Rough figures, taken from calculations and perturbed at random

The In-on-Hf substitution and substitutional S on the O site on neighbouring sites in m-HfO2 was studied in approximate HSE06 (remark: a level of In_Hf–S_O may be missing), where its neutral binding energy equals 1.87 eV.